Calculated results with some random noise added

crystal & space group & case & method & remark & barrier to migration along the (0 0 1) plane [eV] \\
\hline
wurtzite GaN & P6$_{3}$mc, #186 & Sb$_{\mathrm{i}}$ migration, 1- charge state & approximate r2SCAN & In r2SCAN a form with the displaced host atom further from the guest, or the host further rearranged, lies up to 0.3 eV below the lowest compact form & 2.12 \\